# A fitted model's guesses for possibly hypothetical materials (not first-principles results)

Within ML-r²SCAN, Ba3Sr3Ca4Mg14 (Pmmm, orthorhombic) is found to have a C13 of 13 GPa. Within ML-r²SCAN, La2O3 (R-3c) is found to have a C13 of 74 GPa. Within ML-r2SCAN+rVV10 and r2SCAN, CaGdNiTe (R3m, rhombohedral) is found to have a C13 of 32 GPa. NaZnIn3 (I4mm, tetragonal) was studied in ML-r²SCAN, where its C13 equals 26 GPa. Within ML-r²SCAN, Au3Zr12Ti (P4/mmm, tetragonal) is found to have a C13 of 84 GPa. Within ML-r²SCAN, La5Al10Si4Ag6 (P4mm, tetragonal) is found to have a C13 of 61 GPa. Within ML-r²SCAN, Y3Al8Ga2Co3Cu2 (Pmmm, orthorhombic) is found to have a C13 of 58 GPa. Ca2Pt4Si3Te (P-4m2, tetragonal) was studied in ML-r²SCAN, where its C13 equals 110 GPa. Within ML-r²SCAN, Y8RuAl3 (P63mc, hexagonal) is found to have a C13 of 37 GPa. Sc6SbTe2 (P-62m) was studied in ML-r²SCAN, where its C13 equals 49 GPa. Within ML-r2SCAN+U and HSE06, AgCoFeF6 (P312, trigonal) is found to have a C13 of 44 GPa. Within ML-r2SCAN+rVV10, Hf14Mo7C9 (P2/m, monoclinic) is found to have a C13 of 119 GPa. Cs6RaIn4Ni9Se19 (Fddd, orthorhombic) was studied in ML-r²SCAN, where its C13 equals 17 GPa. Mg3Ge3V2O12 (C2/c, monoclinic) was studied in ML-r2SCAN+U, where its C13 equals 94 GPa. C14H13PSe (P21) was studied in ML-r2SCAN+rVV10, where its C13 equals 6 GPa. Within ML-r2SCAN+U, Sr2Cu(PO4)2 (C2/m, monoclinic) is found to have a C13 of 48 GPa.